Surrogate-model predictions

Formula & Theory & Remark & Ideal work of separation [J/m²] \\
\hline
Cmcm Zr3AlN(001) on P42/mnm MgH2(110) & ML-predicted r2SCAN+rVV10 & this method failed a lab check: work of separation & 1.85 \\
Im-3m Mo(110) on P6/mmm ScB2(11-20) & ML-predicted r2SCAN+rVV10 & - & 4.33 \\
cubic LiTl(110) with a hexagonal MoN(10-10) overlayer & ML-predicted r2SCAN+rVV10 & - & 1.68 \\
tetragonal K2HgO2(110) with a SiO2(110) [I-42d] overlayer & ML-predicted r2SCAN+rVV10 & - & 1.3 \\
Fdd2 PtF4(010) on R-3m B6O(0001) & ML-predicted r2SCAN+rVV10 & - & 5.4 \\
hexagonal BeO(10-10) with a cubic LaZn(111) overlayer & ML-predicted r2SCAN+rVV10 & this method failed a lab check: work of separation & 1.22 \\
tetragonal TbVO4(110) with a hexagonal Pd2Si(10-10) overlayer & ML-predicted r2SCAN+rVV10 & this method failed a lab check: work of separation & 1.09 \\
tetragonal MgGeP2(110) with an orthorhombic TiGe2(111) overlayer & ML-predicted r2SCAN+rVV10 & this method failed a lab check: work of separation & 1.3 \\